A fitted model's guesses for real and hypothetical materials (not first-principles results).

With ML-r2SCAN with HSE06 band edges, we obtain for a S dopant on a F site in cubic ZnSbF7 (Pa-3, No. 205) (remark: further charges may be stable) a transition level ε(0/+) measured from the VBM of 2.86 eV. With ML-r2SCAN with HSE06 band edges, we obtain for a F dopant on an O site in orthorhombic ordered Sr0.75Ca0.25O (Cmmm, No. 65) (remark: further charges may be stable) a transition level ε(0/+) measured from the VBM of 4.82 eV.